{"compound": "MgTa2O6", "space_group": "P42/mnm", "system": "interstitial Ta", "method": "ML-r2SCAN with HSE06 band edges", "remark": "further charges may be stable", "transition level above valence band (+1/0) [eV]": 3.77}
{"compound": "ordered ZnTe0.8Se0.2", "space_group": "I-4m2, #119", "method": "ML-r2SCAN+rVV10", "predicted band gap [eV]": 1.63}
{"compound": "shirokshinite (KNaMg2Si4O10F2)", "method": "ML-DFT-r2SCAN", "bulk modulus [GPa]": 69}
{"compound": "Ta2AsPO10", "space_group": "P2_1, #4", "system": "Te(O)", "method": "ML-DFT-HSE06", "remark": "further charges may be stable", "transition level above valence band (0/-1) [eV]": 3.88}